Compound	Symmetry	Case	Functional	Remark	Result
CsLiCr2O7	Cmcm	-	ML-HSE06	-	estimated band gap 3.99 eV
TiGe₂F₈	#12	(31-2) face, from the bulk band edges	ML-HSE06	-	ionization potential 8.34 eV
glassy Te₈₁Si₁₄Se₅	-	-	ML-r²SCAN+rVV10	a learned potential made the glass	Young's modulus 17.6 GPa
InAlAs (In fraction 0.8125)/InP heterojunction, (110) orientation, at the in-plane lattice constant of GaAs	-	-	ML-HSE06+SOC	this method failed a lab check	hole barrier from the first layer into the second 0.48 eV
Ca3MgHg4O8	P21/c	-	ML-r²SCAN+rVV10	-	hole mass 2.12 m_e
Na (110)/BP (110) (zinc blende type)	-	-	ML-r²SCAN+rVV10	this method failed a lab check	work of separation 1.22 J/m²
ZrPt₈Si₄	#139	-	ML-r2SCAN	-	formation energy -0.76 eV per atom
RhPb on AlGaN2(000-1)	-	-	ML-r2SCAN	-	interface energy 2.07 J/m²